A fitted model's guesses (not first-principles results).

Calculations on gallium in silver at 400 K with ML-r2SCAN yield a ΔG_seg at grain boundaries of -0.2 eV. Calculations on rhombohedral BaO8Sr2V2 [R-3m] with ML-HSE06 yield a high-frequency dielectric constant of 3.5.